# ML estimates for possibly hypothetical materials

ZrSi<sub>2</sub>Sn<sub>9</sub> (space group Pmma, No. 51)
functional: ML-r2SCAN
plasma energy ħω_p: 4.17 eV

Pd<sub>4</sub>Cu<sub>2</sub>B (space group C2/m, No. 12)
functional: ML-r2SCAN
plasma energy ħω_p: 5.03 eV

RbAgSn3 (space group I4mm)
functional: ML-r²SCAN+rVV10
plasma energy ħω_p: 5.10 eV

Sr<sub>31</sub>Al<sub>21</sub>Zn<sub>2</sub>In<sub>4</sub>Ga<sub>7</sub> (space group C2, No. 5)
functional: ML-r2SCAN
plasma energy ħω_p: 1.39 eV

InGe2Bi (space group Pmmn)
functional: ML-r²SCAN+rVV10
plasma energy ħω_p: 4.63 eV

ScCuZn<sub>2</sub> (space group F-43m, No. 216)
functional: ML-r2SCAN
plasma energy ħω_p: 5.18 eV

Hf<sub>12</sub>AgGa<sub>3</sub> (space group Pmmm, No. 47)
functional: ML-r2SCAN
plasma energy ħω_p: 2.90 eV

HfV<sub>2</sub>Se<sub>6</sub> (space group R3, No. 146)
functional: an ML model of the bands' velocities (r²SCAN, with PBEsol's spin-orbit correction)
plasma energy ħω_p (r2SCAN): 0.95 eV